Surrogate-model predictions

| compound | theory | remark | work of separation [J/m²] |
|---|---|---|---|
| Fm-3m Au(111) grown on Pm-3m ThRh3(111) | ML-r2SCAN+rVV10 | - | 3.17 |
| P63/mmc Ru(10-11) grown on P6/mmm NbAu2(11-20) | ML-r2SCAN+rVV10 | - | 4.71 |
| Pm-3m TbZn(111) on Fm-3m Ag(100) | ML-r2SCAN+rVV10 | - | 2.26 |
| P63/m Nb3Te4(10-10) grown on P-31m CaSb2O6(10-12) | ML-r2SCAN+rVV10 | this method failed a lab check: work of separation | 1.73 |
| Im-3m Li(110) grown on P4/mmm CoPt(001) | ML-r2SCAN+rVV10 | - | 3.3 |
| interface between Ti(0001) and YTaO4(−111) (M′-fergusonite structure) | ML-r2SCAN+rVV10 | this method failed a lab check: a work of adhesion's change between two substrates | 2.45 |
| Pnma TiB(210) grown on Pnma SrCaGe(001) | ML-r2SCAN+rVV10 | this method failed a lab check: work of separation | 1.83 |
| Fm-3m Ca(100) grown on R-3m Sr3P2O8(0001) | ML-r2SCAN+rVV10 | this method failed a lab check: work of separation | 0.5 |
| K(110) on Ti-ended CaTiO3(010) (orthorhombic perovskite structure) | ML-r2SCAN+rVV10 | this method failed a lab check: a work of adhesion's change between two substrates | 0.99 |
| P63/mmc Tb(10-10) grown on P2/c YTaO4(001) | ML-r2SCAN+rVV10 | this method failed a lab check: work of separation | 1.62 |
| P63/mmc Ta2AlC(0001) grown on P-6m2 WC(10-11) | ML-r2SCAN+rVV10 | - | 5.66 |
| I4/mmm Gd2BiO2(103) grown on P63/mcm Zr5Si3(10-11) | ML-r2SCAN+rVV10 | - | 2.19 |
| Pnma PtSi(011) grown on C2/m NbSb2(001) | ML-r2SCAN+rVV10 | - | 2.68 |
| Fm-3m Co(111) grown on Pbcn AlTaO4(010) | ML-r2SCAN+rVV10 | this method failed a lab check: work of separation | 1.36 |
| I4/mcm SrS2(112) grown on Pm-3m CsBr(110) | ML-r2SCAN+rVV10 | - | 0.76 |
| Pnma ZrGe(001) grown on R-3m RbHoO2(10-14) | ML-r2SCAN+rVV10 | this method failed a lab check: work of separation | 1.34 |
| P63mc MoN(10-10) grown on P4/mmm Ba2Nb5O9(001) | ML-r2SCAN+rVV10 | - | 2.07 |
| Fd-3m Bi2Ir2O7(100) grown on Fm-3m Rb2PtCl6(100) | ML-r2SCAN+rVV10 | this method failed a lab check: work of separation | 0.71 |
| Fm-3m Cs2GeF6(111) grown on Fm-3m RbI(100) | ML-r2SCAN+rVV10 | - | 0.17 |
| Pm-3m PdCu3(100) on Fm-3m SnTe(100) | ML-r2SCAN+rVV10 | this method failed a lab check: work of separation | 1.77 |
| Co(0001) on Ti-ended Ti2SnC(0001) (211 MAX structure) | ML-r2SCAN+rVV10 | this method has passed no lab check, and failed one on pairs that react | 4.88 |
| Fm-3m LiCl(100) grown on P63/mmc InSe(0001) | ML-r2SCAN+rVV10 | - | 0.23 |
| P6422 TaSi2(0001) grown on Im-3m Nb(100) | ML-r2SCAN+rVV10 | - | 4.4 |
| Fm-3m Pb(110) grown on Pm-3m Ti3AlN(110) | ML-r2SCAN+rVV10 | - | 2.62 |
| Fm-3m Au(110) grown on Im-3m Li(100) | ML-r2SCAN+rVV10 | - | 2.9 |
| P4/mmm BaNb4O6(100) on Fm-3m RbI(100) | ML-r2SCAN+rVV10 | this method failed a lab check: work of separation | 0.44 |
| P6/mmm CoSn(0001) grown on P-31c Ti3O(0001) | ML-r2SCAN+rVV10 | - | 5.11 |
| Cmcm TaB(001) grown on I4/m Zr5Te4(110) | ML-r2SCAN+rVV10 | - | 2.09 |
| Pa-3 CuS2(100) on Ia-3 Pr2O3(100) | ML-r2SCAN+rVV10 | this method failed a lab check: work of separation | 1.24 |
| P4/mmm CoPt(001) grown on P63/mmc Hf(0001) | ML-r2SCAN+rVV10 | - | 5.8 |
| Au(001) on SnO2(101) (rutile structure) | ML-r2SCAN+rVV10 | this method failed a lab check: a work of adhesion's change between two substrates | 1.14 |
| P6/mmm LaGa2(0001) grown on Fm-3m Ir(110) | ML-r2SCAN+rVV10 | - | 4.27 |